# Surrogate-model predictions for materials that may not exist

- a-Fe-Si-P (18 at.% Si and 11 at.% P, balance Fe): ML-r²SCAN (remark: a learned potential made the glass) mass per unit volume 6.80 g/cm^3
- amorphous Si85Cu9Al6 oxide: ML-r²SCAN+rVV10 (remark: a learned potential made the glass) mass per unit volume 2.40 g/cm^3
- melt-quenched amorphous zinc tin indium magnesium oxide (Zn0.42Sn0.29In0.17Mg0.12O1.375): ML-r²SCAN+rVV10 (remark: a learned potential made the glass) mass per unit volume 6.02 g/cm^3
- amorphous Hf51Al28La21 oxide: ML-r²SCAN+rVV10 (remark: a learned potential made the glass) mass per unit volume 7.28 g/cm^3
- amorphous Fe61B24Co15: ML-r²SCAN (remark: a learned potential made the glass) mass per unit volume 7.46 g/cm^3
- melt-quenched amorphous niobium sodium oxide (Nb0.87Na0.13O2.24): ML-r²SCAN+rVV10 (remark: a learned potential made the glass) mass per unit volume 4.14 g/cm^3
- melt-quenched amorphous TaBiSiAlON (17.4 at.% Ta, 12.1 at.% Bi, 7.2 at.% Si, 1.1 at.% Al, 31.1 at.% O and 31.1 at.% N): ML-r²SCAN+rVV10 (remark: a learned potential made the glass) mass per unit volume 7.82 g/cm^3
- melt-quenched amorphous tantalum niobium barium oxide (Ta0.82Nb0.09Ba0.09O2.365): ML-r²SCAN+rVV10 (remark: a learned potential made the glass) mass per unit volume 7.08 g/cm^3
- amorphous Si55Al31B14 oxynitride with 13% N: ML-r²SCAN+rVV10 (remark: a learned potential made the glass) mass per unit volume 2.47 g/cm^3
- amorphous La35Te65: ML-r²SCAN+rVV10 (remark: a learned potential made the glass) mass per unit volume 5.96 g/cm^3
- amorphous W34Zr30Y13B23: ML-r²SCAN (remark: a learned potential made the glass) mass per unit volume 9.56 g/cm^3
- melt-quenched amorphous lead hafnium oxide (Pb0.57Hf0.43O1.43): ML-r²SCAN+rVV10 (remark: a learned potential made the glass) mass per unit volume 8.70 g/cm^3